Predictions of a model fitted to DFT (not simulated directly).

With ML-r2SCAN, we obtain for tetragonal CaCu$_4$Rh$_2$ (No. 139) a plasma frequency of 4.16 eV. Calculations on triclinic FeP$_2$Sc$_4$Se$_2$Te (No. 1) with ML-r2SCAN yield a plasma frequency of 0.99 eV. Calculations on ZrAsTe (R-3m) with ML-r2SCAN+rVV10 yield a plasma frequency of 3.25 eV. With ML-r2SCAN, we obtain for orthorhombic Al$_{12}$IrRh$_3$ (No. 47) a plasma frequency of 3.75 eV.